{"compound": "Sr2Hf4O9F2", "space_group": "#12", "method": "ML-DFT (r2SCAN)", "IR intensity of the most intense mode [km/mol]": 2559}
{"compound": "YRhTeO6", "space_group": "#163", "method": "ML-DFT (r2SCAN)", "IR intensity of the most intense mode [km/mol]": 2557}
{"compound": "GdTi2O5", "space_group": "#55", "method": "ML-r²SCAN+U and HSE06", "IR intensity of the most intense mode [km/mol]": 1724}
{"compound": "LaCrO4", "space_group": "#98", "method": "ML-r²SCAN+U and HSE06", "IR intensity of the most intense mode [km/mol]": 2364}
{"compound": "MnPbTeO6", "space_group": "#4", "method": "ML-r²SCAN+U and HSE06", "IR intensity of the most intense mode [km/mol]": 1030}
{"compound": "BaCr4PbO5F7", "space_group": "#19", "method": "ML-r²SCAN+U and HSE06", "IR intensity of the most intense mode [km/mol]": 1423}
{"compound": "Sr7EuCr7CoF40", "space_group": "#19", "method": "ML-r²SCAN+U and HSE06", "IR intensity of the most intense mode [km/mol]": 1486}
{"compound": "Y2MgHfO6", "space_group": "#146", "method": "ML-DFT (r2SCAN)", "IR intensity of the most intense mode [km/mol]": 2280}
{"compound": "CaTeO4", "space_group": "#14", "method": "ML-DFT (r2SCAN)", "IR intensity of the most intense mode [km/mol]": 549}
{"compound": "TaOF3", "space_group": "#63", "method": "ML-r²SCAN+rVV10 and r²SCAN", "IR intensity of the most intense mode [km/mol]": 1438}
{"compound": "Si2Ge2SeS4O", "space_group": "#2", "method": "ML-DFT (r2SCAN)", "IR intensity of the most intense mode [km/mol]": 1454}
{"compound": "GeSO4", "space_group": "Cc", "method": "ML-DFT (r2SCAN)", "IR intensity of the most intense mode [km/mol]": 1171}
{"compound": "Ga2Sn3HClO6", "space_group": "#62", "method": "ML-DFT (r2SCAN)", "IR intensity of the most intense mode [km/mol]": 1582}
{"compound": "Ba2ZnGe2O7", "space_group": "P-421m", "method": "ML-DFT (r2SCAN)", "IR intensity of the most intense mode [km/mol]": 1363}
{"compound": "Y2GeInO8", "space_group": "#5", "method": "ML-r²SCAN and HSE06", "IR intensity of the most intense mode [km/mol]": 1175}
{"compound": "CsH2PO3", "space_group": "#33", "method": "ML-DFT (r2SCAN)", "IR intensity of the most intense mode [km/mol]": 1950}
{"compound": "Sc6CrO12", "space_group": "#148", "method": "ML-DFT (r2SCAN)", "IR intensity of the most intense mode [km/mol]": 7077}
{"compound": "Al2TeS", "space_group": "#187", "method": "ML-r²SCAN+rVV10 and r²SCAN", "IR intensity of the most intense mode [km/mol]": 827}
{"compound": "Ca2Hf11O24", "space_group": "#1", "method": "ML-DFT (r2SCAN)", "IR intensity of the most intense mode [km/mol]": 3679}
{"compound": "Ga12Te4Mo6Pd3O51", "space_group": "#2", "method": "ML-DFT (r2SCAN)", "IR intensity of the most intense mode [km/mol]": 3943}
{"compound": "Ra8TeSe7S16", "space_group": "#148", "method": "ML-r²SCAN+rVV10 and r²SCAN", "IR intensity of the most intense mode [km/mol]": 1780}
{"compound": "CuMn2AlO6", "space_group": "#2", "method": "ML-r²SCAN+U and HSE06", "IR intensity of the most intense mode [km/mol]": 1708}
{"compound": "Mg3BeSe4", "space_group": "P-43m", "method": "ML-r²SCAN+rVV10 and r²SCAN", "IR intensity of the most intense mode [km/mol]": 1500}
{"compound": "Sr3Bi2O6", "space_group": "#2", "method": "ML-DFT (r2SCAN)", "IR intensity of the most intense mode [km/mol]": 885}